A fitted model's guesses (not calculations)

ML-r2SCAN with HSE06 band edges run on ErGa3/Si(100) Schottky contact (remark: this method failed a lab check; 4f levels left out) finished: electron Schottky barrier = 0.20 eV
ML-HSE06 run on Rb3K(SO4)Te [Pmc2_1] finished: estimated bandgap = 3.41 eV
ML-r2SCAN run on amorphous SiO2/HfO2 with a mixed-oxide dipole layer (75% Ba, 25% P) (remark: a learned potential made the glass; this method failed a lab check; the HfO2 is largely crystalline) finished: threshold-voltage change (ΔVTH) = -1.180 V
ML-r2SCAN run on ScIn3O3 [R-3], (2-1-13) surface finished: surface energy σ = 0.40 J m-2
ML-r2SCAN+rVV10 run on WSSe monolayer (S side down) contacted by Zn(0001) finished: unrelaxed separation energy per unit area = 0.45 J m-2
ML-r2SCAN run on Pd4Te3Sb5 [R3] finished: enthalpy of formation = -0.33 eV per atom
ML-r2SCAN run on Ba3Ni7B2 [R-3m], (0001) face finished: work function Φ = 2.25 eV
ML-r2SCAN run on NaLi3Ag2Pd3F18 [Cm] finished: estimated bandgap = 0.78 eV
an ML model of a dielectric-dependent hybrid+SOC run on KNbO3/BaxPb1−xTiO3 (x = 0.5), (001) orientation, at the in-plane lattice constant of NdScO3 (remark: this method failed a lab check) finished: CBO (Ba0.5Pb0.5TiO3 relative to KNbO3) = 0.34 eV
ML-r2SCAN+rVV10, without spin-orbit coupling, over all directions run on titanium(IV) iodate [P-1] finished: me* = 1.37 m0
ML-r2SCAN+rVV10 run on Bi(0001) on La-terminated La2SiO5(010) (remark: this method failed a lab check) finished: separation work = 0.37 J m-2
ML-r2SCAN run on Ti3N [P63/mmc], (11-21) surface finished: surface energy σ = 2.19 J m-2